Estimates, from a fitted model

compound | ML-estimated electronic permittivity
Tl4Ni6Ge5Se18 10.1
MnAgF3 2.53
MgLa2O4 (space group C2/c) 4.32
hexagonal Y3TlGeTe7 (space group P6_3, #173) 10.1
Sr2NiS3 5.9
NdKO2 3.47
Sn0.7Ti0.3O2 4.55
In2NiSe4 8.5
Sr2Cd2Fe12O22 5.3
Al0.576Sn0.064In0.13Ga0.23N 4.67
SeF6 1.92
Fe7SbO12 5.7
Na3PBr8 3.28
Na3GaAs2 7.5
Ca3Al2Zr3O12 3.70
Co0.6365Mn0.0335S2 11.5